Approximate values: calculated results with some random noise added.

In approximate r²SCAN, the bulk-to-interface segregation energy ΔE$_{seg}$ (In$_{0.5}$Al$_{0.5}$As bulk reference) associated with Ge_Al, Ge_Ga or Ge_In at the In$_{0.5}$Al$_{0.5}$As/In$_{0.5}$Ga$_{0.5}$As(001) interface (at a coverage of 0.72 × 10¹⁴ atoms cm⁻²) is -0.17 eV.
Applied to Pb_Ge or Pb_Si at the Si$_{0.75}$Ge$_{0.25}$/Si(001) interface (at a coverage of 0.84 × 10¹⁴ atoms cm⁻²) (remark: the alloy is an ordered stand-in), approximate r²SCAN gives the bulk-to-interface segregation energy ΔE$_{seg}$ (Si$_{0.75}$Ge$_{0.25}$ bulk reference) as 0.01 eV.
Turning to the Si-on-Si$_{0.75}$Ge$_{0.25}$(001) heterojunction with Ga incorporated on an interfacial Ge or Si lattice site (at a coverage of 1.66 × 10¹⁴ atoms cm⁻²) (remark: the alloy is an ordered stand-in), the approximate r²SCAN bulk-to-interface segregation energy ΔE$_{seg}$ (Si$_{0.75}$Ge$_{0.25}$ bulk reference) amounts to about 0.04 eV.
According to approximate HSE, the interfacial segregation energy (Ge bulk reference) for sulfur occupying Ge or Si lattice sites at the interface of germanium on (110)-oriented silicon (at a coverage of 1.59 × 10¹⁴ atoms cm⁻²) equals -0.05 eV.
Turning to Si_Al, Si_Ga or Si_In at the In$_{0.5}$Al$_{0.5}$P/In$_{0.5}$Ga$_{0.5}$P(001) interface (at a coverage of 1.55 × 10¹⁴ atoms cm⁻²), the approximate r²SCAN bulk-to-interface segregation energy ΔE$_{seg}$ (In$_{0.5}$Al$_{0.5}$P bulk reference) amounts to -0.23 eV.
For O in place of N at the interface of Al0.25Ga0.75N on GaN(0001) (2.85×10¹⁴ per cm²), the bulk-to-interface segregation energy ΔE$_{seg}$ (GaN bulk reference) expected from approximate r²SCAN is about 0.1 eV.
Estimated interfacial segregation energy (Ge bulk reference) for beryllium occupying Ge or Si lattice sites at the interface of germanium on (110)-oriented silicon (at a coverage of 1.59 × 10¹⁴ atoms cm⁻²) (approximate HSE): about 0.1 eV.
As for substitutional Sc on the Al or Ga site at the Al$_{0.25}$Ga$_{0.75}$As/GaAs(001) heterointerface (at a coverage of 1.56 × 10¹⁴ atoms cm⁻²), the bulk-to-interface segregation energy ΔE$_{seg}$ (GaAs bulk reference) with approximate HSE comes out at about 0.01 eV.
Approximate r²SCAN | interstitial F at the Si$_{0.75}$Ge$_{0.25}$/Si(110) interface (at a coverage of 0.6 × 10¹⁴ atoms cm⁻²) (remark: the alloy is an ordered stand-in) | interfacial segregation energy (Si bulk reference) | about -0.09 eV
Within approximate HSE, the bulk-to-interface segregation energy ΔE$_{seg}$ (Si$_{0.5}$Ge$_{0.5}$ bulk reference) for interstitial F at the Si$_{0.5}$Ge$_{0.5}$/Si(001) interface (at a coverage of 1.69 × 10¹⁴ atoms cm⁻²) (remark: the alloy is an ordered stand-in) comes to -0.11 eV.
